# ML estimates for materials that may not exist

[ML-r2SCAN+rVV10] monoclinic HgAg2SiTeS3 (#8) (remark: without LO-TO splitting): top zone-centre optical mode = 504 1/cm
[ML-r²SCAN] InAs(001)–HfSn interface: γ_int = 0.13 J/m2
[ML-HSEsol] CaSiGe2Se6 (C2/m): static dielectric constant ε_0 = 9.1
[ML-r2SCAN+rVV10] triclinic FeC3O3S (#2): G = 4.77 GPa
[ML-r²SCAN] cubic WV3(210) surface (#223): WF = 4.26 eV
[ML-HSE] triclinic Tb2CsH2S5(01-1) surface (#1), from the bulk band edges (remark: 4f levels left out): ionisation energy = 5.35 eV
[ML-r2SCAN+rVV10] monoclinic SnPbK2Cl6 (#14): bulk elastic modulus = 23.1 GPa
[ML-r2SCAN+rVV10] TaPOx glass (Ta:P = 72:28) (remark: a learned potential made the glass): gravimetric density = 5.99 g/cm^3